Every entry in this file is a machine-learned estimate of what the listed functional would return, not a calculated or measured result. Some random noise has been added.

For the neutral-state binding energy of the nearest-neighbour pair of N occupying one As site and Mo substituting for Ga in zinc-blende GaAs, ML-predicted HSE06 yields 0.84 eV.
If you need the impurity-modified work of separation for Sb(0001) on Al2O3(100) (β-gallia structure) with Al at an areal density of 13.3 nm^-2 where the two meet (remark: this method failed a lab check: a work of adhesion's change between two substrates), ML-predicted r2SCAN+rVV10 gives 0.54 J/m2.
The short answer is that the ML-predicted HSE06 neutral-state binding energy for Cu at an interstitial site next to a single Hf interstitial in SiGe, ordered as zinc blende (the real alloy is random) is 1.1 eV.
If ML-predicted HSE06 is used for a single C2SeV defect in germanium, the resulting total binding energy (energy released on assembling the neutral cluster from isolated neutral defects) is 2.9 eV.
The entry for Pt(111) on GeO2(110) (rutile structure) with 2.8e14 atoms/cm² of N where the two meet (remark: this method failed a lab check: a work of adhesion's change between two substrates) records the ML-predicted r2SCAN+rVV10 relaxed separation work as about 0.8 J/m².
[ML-predicted r2SCAN] The segregation energy (minimum dopant energy over interface sites minus its energy within the semiconductor) for the Eu/Si(001) heterointerface hosting one Al atom in place of a host Si atom (remark: an idealized interface) is -0.8 eV.
For a system consisting of Bi(0001) on monoclinic tungsten trioxide-type WO3(-101) with Zr at 1.83 monolayer coverage between them (remark: not checked against measurements), the ML-predicted r2SCAN interfacial work of separation (both surfaces relaxed, impurity retained by the one that binds it more strongly) is 1.07 J/m2.
The predicted energy of segregation (dopant at the optimal interface site minus dopant in the semiconductor) for an extra Na atom between lattice sites at the junction of CrGe (FeSi type) and Si(111) (remark: an idealized interface), using ML-predicted r2SCAN, is -1.5 eV.
Density functional theory with ML-predicted r2SCAN puts the best-site segregation energy for an extra Hf atom between lattice sites in the interfacial region of amorphous Y0.8Al0.2O1.5/Si(001) (remark: an idealized interface; a learned potential made the glass) at -2.6 eV.
The ML-predicted r2SCAN+rVV10 number for the interfacial work of separation (both surfaces relaxed, impurity retained by the one that binds it more strongly) of Mg(0001) on NbC(001) (rock salt structure) with 11.8 atoms of Cr per square nanometre between them (remark: this method has passed no lab check, and failed one on pairs that react) is 2.5 J/m2.
For the nearest-neighbour pair of Na occupying one Cu site and an extra B atom between lattice sites in cuprite Cu2O, the ML-predicted HSE06 neutral-state binding energy is about 1.0 eV.
The short answer is that the ML-predicted HSE06 defect-pair binding energy (all species neutral, positive for attraction) for a single Au atom replacing Si paired with Pd at an interstitial site at nearest-neighbour distance in silicon is 1.1 eV.
We consider the Nb(110)/YF3(010) (β-YF3 structure) interface with C impurities at 1.1e15 cm⁻² (remark: this method failed a lab check: a work of adhesion's change between two substrates), for which the ML-predicted r2SCAN+rVV10 work of separation (relaxed, with the impurity staying on whichever surface gives the lower energy) is 0.49 J/m².
According to ML-predicted HSE06, the binding energy (energy released when two neutral defects form a neutral pair) for an interstitial Ta atom and one As atom in place of a host Se atom on neighbouring sites in bulk 2H-WSe2 equals 2.32 eV.
